Estimates, from a fitted model

For each compound: ML-estimated θ_D [K]; ML-estimated bulk modulus K [gigapascals]
BaTi5: 256 55
NbMgSe2: 325 89
ZnSi0.94Ge0.06P2: 465 94
Ta3BiTe6: 165 47.9
Sn3Mo3Re2: 300 186
TiCoAs: 482 170
TaPtS (Pbcn, #60): 250 177
ZrNi2B2C: 517 222
Al5NbPd: 454 122
BaSi3: 337 44.8
ZrFe3N: 490 188
Ti3Ge0.26Ga0.74: 423 117
LuCo2B2C: 423 211
Zr0.08Nb0.92: 253 165
Gd3B7Pd: 498 155
Ag3AsO6Zn2: 275 101
Zr3Ta2Nb3Ru3W16: 313 252
YRu4O6: 442 199
Ni2Mo: 457 235
Sn7Si3: 260 57
LaAs2Pt2: 236 125
BaGe2Au2: 220 72
Co1.1Ni0.9P11: 564 109
La3Ni20Si6 (Fm-3m): 372 150
PtBiS (P213): 203 103
K(FeO)2: 340 64
Mg0.8Zn0.2Si1.25Sb: 305 54
LaAgZn4: 261 73
CeTe13: 153 27.2
Ag3Cu2SbO6: 257 96
FePd2: 316 180
W0.2Mo0.8V: 380 223